Estimated by a model fitted to DFT

Y(0001) on an AlF3(10−10) (rhombohedral trifluoride structure) substrate / ML-estimated r²SCAN+rVV10 (remark: this method failed a lab check: a work of adhesion's change between two substrates) / interfacial work of separation 1.83 J/m^2